# Neural-network predictions

With ML-r2SCAN, we obtain for EuV₂O₆ in C2/m a room-temperature resistivity of 94 uOhm cm.
With ML-r2SCAN, we obtain for Sr₃IrIn in Pmmn a room-temperature resistivity of 65 uOhm cm.
With ML-r2SCAN, we obtain for Zr₂MnGeSb in P4/mbm a room-temperature resistivity of 64 uOhm cm.
Calculations on Hf₄Ta₅C₆ in Cm with ML-r2SCAN yield a room-temperature resistivity of 24.3 uOhm cm.
Calculations on Ti₅VTcNi₅ in P4̄2₁m with ML-r2SCAN yield a room-temperature resistivity of 62 uOhm cm.
Calculations on MgMn3Ru3As4 in P-6m2 with ML-r2SCAN yield a room-temperature resistivity of 105 uOhm cm.
Calculations on Gd₂TlCu₂Ni₁₆Ge₁₉ in Cmmm with ML-PBEsol yield a room-temperature resistivity of 38.4 uOhm cm.
Calculations on Ba3La9Nb4B4 in Pm-3m with ML-r2SCAN yield a room-temperature resistivity of 155 uOhm cm.
Calculations on Sc₁₂AlZn₃Ga₂P₆ in P4/mmm with ML-r2SCAN yield a room-temperature resistivity of 35.0 uOhm cm.
With ML-r2SCAN, we obtain for GaSi₃ in R3̄m a room-temperature resistivity of 23.8 uOhm cm.
Calculations on Zr2HfSi in Cmcm with ML-r2SCAN yield a room-temperature resistivity of 56 uOhm cm.
With ML-r2SCAN, we obtain for Ag₃SbTe₄ in Pmmn a room-temperature resistivity of 91 uOhm cm.